ML estimates for materials that may not exist (not first-principles results).

TlHfO5As(001) surface (No. 76); ML-r²SCAN; surface energy σ: 0.7 J m-2
silicon covered by a-Si0.5Sn0.5O1.71N0.19; ML-r2SCAN with hybrid band edges (remark: a learned potential made the glass; this method failed a lab check); conduction band offset (Si0.5Sn0.5O1.71N0.19 relative to Si): 0.2 eV
Fe2O5As (No. 15); ML-r2SCAN+U; modulus of rigidity: 61 GPa
InBeAsTe (No. 25); ML-r2SCAN+rVV10; enthalpy of formation: -0.4 eV atom⁻¹
Mn8SrRa4Ba3O24 (No. 194); ML-r2SCAN+U; estimated Eg: 2.6 eV
TcHCl6 (No. 2); ML-r2SCAN+rVV10; hole eff. mass: 5 m₀
Th2NbN (R-3m), (0001) surface; ML-r²SCAN; electron work function: 3.5 eV
Ca-Al-Cu-Ir compound CaAlCu2Ir (No. 164); ML-r2SCAN+rVV10; modulus of rigidity: 33 GPa
Ni2H (C2/m); ML-r²SCAN; enthalpy of formation: 0.1 eV atom⁻¹
Y4Sc3Ba (P4/mmm); ML-r²SCAN; Drude plasma energy ħΩ_p: 1.9 eV
RuAl(110) on BaSO4(100) (baryte structure); ML-r2SCAN+rVV10 with HSE06 band edges; n-type Schottky barrier height: 3.2 eV
Ti-Ta-In compound TiTa4In (No. 65); ML-r²SCAN; estimated Eg: 0.0 eV